Within ML-r2SCAN, Zr₃Sc (#221) is found to have a bulk resistivity at room temperature of 49 uOhm cm.

Within ML-r2SCAN, Zr₂Co₂Zn (#139) is found to have a bulk resistivity at room temperature of 29.1 uOhm cm.

TaAl8V5CrCo (P1) was studied in ML-PBEsol, where its bulk resistivity at room temperature equals 85 uOhm cm.

Within ML-r2SCAN, Ti₅GaB₈ (#187) is found to have a bulk resistivity at room temperature of 15.8 uOhm cm.